# Machine-learning estimates for materials that may not exist (not simulated directly)

When the interface of KNbO₃ with AgNbO₃, (001) orientation, at the in-plane lattice constant of NdScO₃ is calculated with an ML model of a dielectric-dependent hybrid + spin-orbit coupling (remark: this method failed a lab check), the valence-band edge of KNbO₃ above that of AgNbO₃ is -0.6 eV.

When the interface of LaAl₀.₅In₀.₅O₃ with Ca₀.₅Pb₀.₅Hf₀.₂₅Ge₀.₇₅O₃, (001) orientation, at the in-plane lattice constant of SrTiO₃ is calculated with an ML model of a dielectric-dependent hybrid + spin-orbit coupling (remark: this method failed a lab check), the valence-band edge of LaAl₀.₅In₀.₅O₃ above that of Ca₀.₅Pb₀.₅Hf₀.₂₅Ge₀.₇₅O₃ is -1.1 eV.